Machine-learning estimates, not calculations

According to ML-predicted r2SCAN+rVV10, Ir(111)/KCl(110) (remark: this method failed a lab check: a work of adhesion's change between two substrates) has a separation work of 0.55 J/m^2.
At the ML-predicted r2SCAN+rVV10 level, the CuInSe2(110) (I-42d)/LaInO3(100) (Pnma) interface shows an ideal work of separation (W_sep) of 1.06 J/m^2.
At the ML-predicted r2SCAN+rVV10 level, the BaAg5(10-10) (P6/mmm)/TiO2(100) (P42/mnm) interface (remark: this method failed a lab check: work of separation) shows an ideal work of separation (W_sep) of 1.31 J/m^2.
At the ML-predicted r2SCAN+rVV10 level, the TaTe2(20-1) (C2/m)/Ni2Ge(100) (Pnma) interface shows an ideal work of separation (W_sep) of 1.09 J/m^2.